a rhodium (111) contact to ML tin disulfide was studied in ML-r2SCAN+rVV10 with HSE06 band edges (remark: this method failed a lab check), where its electron injection barrier equals 0.43 eV.
monolayer WSSe (Se side down) on CoSi2(111) was studied in ML-r2SCAN+rVV10 with HSE06 band edges (remark: this method failed a lab check), where its electron injection barrier equals 1.68 eV.
Within ML-r2SCAN+rVV10 with HSE06 band edges, an indium (001) contact to ML platinum diselenide (remark: this method failed a lab check) is found to have an electron injection barrier of 0.69 eV.
a tungsten (110) contact to ML bismuth oxyiodide was studied in ML-r2SCAN+rVV10 with HSE06 band edges (remark: this method failed a lab check), where its electron injection barrier equals -0.61 eV.